Predictions of a model fitted to DFT for possibly hypothetical materials:

At the ML-DFT (r2SCAN) level, an amorphous SiO2/HfO2 stack with an oxide layer whose cations are 75% gallium and 25% boron (remark: a learned potential made the glass; this method failed a lab check; the HfO2 is largely crystalline) shows a shift in threshold voltage of 0.097 V.